# Values estimated by a neural network for possibly hypothetical materials (not first-principles results)

According to an ML model of a learned potential, a-Si0.66Al0.19Y0.15OxNy (N/(N+O) = 0.38) has a density (d) of 3.16 g/cm3.
According to ML-r²SCAN, the (10-11) face of RePd2 (P6_3/mmc) has a γ_surf of 2.13 J m⁻².
At the ML-r²SCAN level, the (01-15) face of Ba3SiGeO8 (R-3m) shows a γ_surf of 0.55 J m⁻².
At the ML-r²SCAN+rVV10 level, Mg2InO2(GaO3) (Pbam) shows a formation energy from the elements of -2.47 eV/atom.